This document contains no calculations or measurements, only machine-learned estimates of what each named method would give. Some random noise has been added.

For Pb(001) deposited over a sheet density of 9.9e14 O atoms per cm² on C40-type TaSi2(10-11) (remark: this method has passed no lab check, and failed one on pairs that react), the estimated r2SCAN+rVV10 work of adhesion (energy per area to part the interface into relaxed surfaces, leaving the impurity where the energy is lower) is 0.43 J/m2.
Note on an overlayer of Ir(111) on baddeleyite-type ZrO2(111) with 10.1 C atoms per square nanometre at the buried interface (remark: not checked against measurements): relaxed work of separation (cost per unit area of detaching the film, with the impurity on the more favourable face) with estimated r2SCAN is about 0.7 J/m².
In the case of Ag(001) on SrMoO3(110) (cubic perovskite structure) with 2.3e14 H atoms per square centimetre between them (remark: not checked against measurements), the relaxed work of separation from estimated r2SCAN is 0.4 J/m².
The table lists the estimated r2SCAN+rVV10 relaxed work of adhesion for TiN(001) in contact with Si2N2O(110) (sinoite structure) across an interface containing a sheet density of 2.4e14 O atoms per cm² (remark: this method failed its lab check) as about 1.5 J/m².
The predicted relaxed work of separation (impurity left on the energetically preferred surface) for the Au(111)/Ti-ended aluminium diboride-type TiB2(0001) stack with Mg at an areal density of 9.0 nm^-2 between the layers (remark: this method has passed no lab check, and failed one on pairs that react), using estimated r2SCAN+rVV10, is about 3.3 J/m2.
The estimated r2SCAN prediction for the work of adhesion (energy per area to part the interface into relaxed surfaces, leaving the impurity where the energy is lower) of the interface between Ag(111) and tetragonal zirconia-type HfO2(101) containing P impurities at 1.1e15 cm⁻² (remark: not checked against measurements) is 0.8 J/m2.
Turning to Sn(100) bonded to PtSi(210) (MnP structure) with a sheet density of 8.3e14 Al atoms per cm² in between (remark: not checked against measurements), the estimated r2SCAN film-substrate work of separation (including relaxation, with the impurity remaining on the surface where it is more stable) amounts to about 1.01 J/m².
What does estimated r2SCAN+rVV10 give for the separation energy per unit area (after relaxation, impurity kept on the side that minimizes the energy) of the Co(0001)/Al-ended V2AlC(0001) (211 MAX structure) boundary decorated with N at 6.0 atoms per nm² (remark: this method has passed no lab check, and failed one on pairs that react)? 2.9 J/m².
If estimated r2SCAN+rVV10 is used for an interface holding Cl impurities at 1.2e15 cm⁻² between Ru(0001) and B-ended aluminium diboride-type HfB2(0001) (remark: this method has passed no lab check, and failed one on pairs that react), the resulting work of separation (relaxed, with the impurity staying on whichever surface gives the lower energy) is 1.0 J/m².
Turning to Nb(110) bonded to Ti-ended Ti2AlN(0001) (211 MAX structure) with Al at 6.5 atoms per nm² in between (remark: not checked against measurements), the estimated r2SCAN film-substrate work of separation (including relaxation, with the impurity remaining on the surface where it is more stable) amounts to about 2.9 J/m2.
When an overlayer of Sn(100) on zircon-type ZrSiO4(100) with B at a dose of 1.0e15 cm^-2 at the buried interface (remark: not checked against measurements) is treated with estimated r2SCAN, the relaxed work of separation (impurity left on the energetically preferred surface) is about 0.59 J/m².
For the Ag(111)/TaN-ended Ta2N(11-21) (ε-Fe2N structure) boundary decorated with O at 13.7 atoms per nm² (remark: not checked against measurements), estimated r2SCAN gives the film-substrate work of separation (including relaxation, with the impurity remaining on the surface where it is more stable) as 0.33 J/m².
